# ML estimates for possibly hypothetical materials

ML-r2SCAN gives SrV₆O₁₁ (Ama2, #40) (temperature: 300) a mean lattice thermal conductivity with one isotope of each element at 300 K by the Boltzmann equation in r2SCAN of 5.2 W/(m K).
ML-r2SCAN gives ScGa₃O₆ (R3̄, #148) (temperature: 300) a mean lattice thermal conductivity with one isotope of each element at 300 K by the Boltzmann equation in r2SCAN of 8.0 W/(m K).